Q: What does ML-r2SCAN+rVV10 give for the (001) surface of NaGa3CuAgSb2 [Pmm2]?
A: The γ$_{surf}$ is 0.5 J/m^2.

Task: estimate the ML-DFT-r2SCAN result for the (112) surface of SnO [I-4m2].
Answer: γ$_{surf}$ 0.3 J/m^2

Q: What does ML-r2SCAN+rVV10 give for RbIr$_4$Al$_3$Sn(1 1 1) surface [P4/nmm]?
A: The γ$_{surf}$ is 1.2 J/m^2.

Q: What does ML-DFT-r2SCAN give for the (110) surface of ZrMo5Ru4 [P4/m]?
A: The γ$_{surf}$ is 2.6 J/m^2.

Q: What does ML-DFT-r2SCAN give for Nb$_4$Ir$_3$(3$\bar{1}$$\bar{2}$1) surface [R$\bar{3}$]?
A: The γ$_{surf}$ is 2.6 J/m^2.

Task: estimate the ML-r2SCAN+rVV10 result for the (131) surface of Lu6HgSe4 [C2/m].
Answer: γ$_{surf}$ 0.9 J/m^2

Task: estimate the ML-DFT-r2SCAN result for Co$_{21}$Sn$_2$Fe$_6$(1 1 0) surface [Fm$\bar{3}$m].
Answer: γ$_{surf}$ 2.2 J/m^2

Task: estimate the ML-r2SCAN+D4 result for HoBiOS$_2$(0 0 1) surface [P4/nmm].
Answer: γ$_{surf}$ 0.3 J/m^2

Task: estimate the ML-DFT-r2SCAN result for the (010) surface of TmMg7 [Cmcm].
Answer: γ$_{surf}$ 0.8 J/m^2

Q: What does ML-DFT-r2SCAN give for RbHSeO$_4$(0 1 3) surface [P2$_1$2$_1$2$_1$]?
A: The γ$_{surf}$ is 0.2 J/m^2.

Task: estimate the ML-DFT-r2SCAN result for C$_3$FeMo$_3$(0 1 0) surface [Cc].
Answer: γ$_{surf}$ 2.4 J/m^2

Task: estimate the ML-DFT-r2SCAN result for the (210) surface of In2MnGe [Fm-3m].
Answer: γ$_{surf}$ 0.4 J/m^2